Surrogate-model predictions

Compound & Theory & Remark & Ideal work of separation (W$_{sep}$) [J m-2] \\
\hline
P63/mmc RhTe(10-10) on Fm-3m Na2S(110) & ML-predicted r2SCAN+rVV10 & this method failed a lab check: work of separation & 0.36 \\
Pnma Cr3C2(100) on Pm-3m NbIr3(100) & ML-predicted r2SCAN+rVV10 & - & 5.75 \\